Output of a DFT surrogate for possibly hypothetical materials (not first-principles results):

We ran ML-r²SCAN on the (110) surface of SbNb4Se8 (F-43m) and found that its mean in-plane tensile surface stress is 0.29 N/m. When YSb (110) (Fm-3m) is calculated with ML-r2SCAN+rVV10, the mean in-plane tensile surface stress is 0.84 N/m. We ran ML-r²SCAN on Sr4OI6 (10-10) (P63mc) and found that its mean in-plane tensile surface stress is 0.13 N/m. When YScTe (101) (I4/mmm) is calculated with ML-r2SCAN+rVV10, the mean in-plane tensile surface stress is 1.05 N/m. We ran ML-r²SCAN on Ba3YIr2S9 (0001) (P63/mmc) and found that its mean in-plane tensile surface stress is 0.10 N/m. We ran ML-r²SCAN on the (100) surface of Ti3InO (Cmcm) and found that its mean in-plane tensile surface stress is 1.34 N/m. When HfNi5P (001) (P4/mmm) is calculated with ML-r²SCAN, the mean in-plane tensile surface stress is 2.42 N/m. We ran ML-r²SCAN on MoAu2P3 (001) (C2/m) and found that its mean in-plane tensile surface stress is 0.96 N/m. We ran ML-r²SCAN on VO12 (100) (Im-3) and found that its mean in-plane tensile surface stress is 0.03 N/m. When ordered Hg0.8Zn0.2S (0001) (R3m) is calculated with ML-r2SCAN+rVV10, the mean in-plane tensile surface stress is 0.14 N/m. When Na4HfTiO6 (10-1) (P21/m) is calculated with ML-r²SCAN, the mean in-plane tensile surface stress is 1.10 N/m. We ran ML-r²SCAN on UAl3 (10-11) (P63/mmc) and found that its mean in-plane tensile surface stress is 0.78 N/m. When Sc8CN2 (001) (C2/m) is calculated with ML-r²SCAN, the mean in-plane tensile surface stress is 0.37 N/m. We ran ML-r²SCAN on Hf2IrSb3 (110) (P-4m2) and found that its mean in-plane tensile surface stress is 1.41 N/m. When beta-ZnMoO4 (011) is calculated with ML-r²SCAN, the mean in-plane tensile surface stress is -0.04 N/m. We ran ML-r²SCAN on NiTiS2 (10-12) (P-3m1) and found that its mean in-plane tensile surface stress is 0.93 N/m. We ran ML-r²SCAN on the (110) surface of LiHfNi4 (F-43m) and found that its mean in-plane tensile surface stress is 1.62 N/m. We ran ML-r²SCAN on the (210) surface of MnRhSi (Pnma) and found that its mean in-plane tensile surface stress is 1.67 N/m. When the (100) surface of Tc2GeO6 (P42/mnm) is calculated with ML-r²SCAN, the mean in-plane tensile surface stress is 1.14 N/m. When Ta3Pt (111) (Pm-3m) is calculated with ML-r²SCAN, the mean in-plane tensile surface stress is 2.47 N/m. When CaPdSn (11-20) (P-62m) is calculated with ML-r²SCAN, the mean in-plane tensile surface stress is 0.84 N/m. When KLaGeSe4 (10-1) (P21) is calculated with ML-r²SCAN, the mean in-plane tensile surface stress is 0.10 N/m. When LaPdP (0001) (P63/mmc) is calculated with ML-r²SCAN, the mean in-plane tensile surface stress is 0.44 N/m. We ran ML-r2SCAN+rVV10 on SrMgBiF (102) (P4/nmm) and found that its mean in-plane tensile surface stress is 0.51 N/m.